According to ML-r2SCAN meta-GGA, amorphous Sb49Al48Ti3 oxide (remark: a learned potential made the glass) has a predicted band gap (tail states included) of 2.8 eV.